At the ML-r2SCAN shifted to the HSE06 gap + SOC level, Hg2ZnF6 (No. 138) shows an ideal PCE at 0.5 μm absorber thickness (direct transitions only) of 1 %.
At the ML-r2SCAN+rVV10 level, BaYMg2CuHg2Te7 (No. 143) shows a magnetic moment of 0.00 Bohr magnetons per atom.
According to ML-DFT-r2SCAN, SrZnGaSn5As2 (No. 164) has a V/N of 29 Å^3/atom.
At the ML-DFT-r2SCAN level, NaLa4KO8 (No. 65) shows a m*_DOS,h of 6 m0.
According to ML-DFT-r2SCAN, Sc2HfCuC (No. 123) has a volume-normalised absorption cross-section of a small spherical particle in water over 700–1350 nm of 7.4 μm²/μm³.
At the ML-DFT-r2SCAN level, Tl4Sn3Bi (P6/mmm) shows an E_coh of 2.5 eV per atom.
At the ML-r2SCAN with HSE06 band edges level, the 4H-SiC (0001)/ScNi interface (remark: this method failed a lab check) shows a ΦBp of 2.0 eV.
At the ML-r2SCAN+rVV10 shifted to the HSE06 gap level, C16H16BrNO2 (No. 6) shows a refractive index in the long-wavelength limit of 1.8.
According to ML-r2SCAN+rVV10, TlKPb2Cl6 (No. 146) has a m*_DOS,h of 1.2 m0.
According to ML-DFT-r2SCAN, KBa2Cu3Sn6Pt6O18 (No. 160) has a specific heat cv at 298 K of 0.27 J/(g K).
At the ML-DFT-r2SCAN level, Pd5Au7 (I-4m2) shows an ε2^inter(0.5 eV) of 41.
At the ML-DFT-r2SCAN level, Th(AsS4)F (No. 12) (at 300 kelvin) shows a Γ_4ph as a percentage of Γ_total for heat-carrying phonons of 18.